ML-r2SCAN meta-GGA predicts that the La impurity in Ag at T = 400 K has a Gibbs free energy of grain boundary segregation of -1.00 eV.
ML-r2SCAN meta-GGA gives a LaCuS2(010) slab (space group No. 19) (from the bulk band edges) a valence band maximum below the vacuum level of 5.26 eV.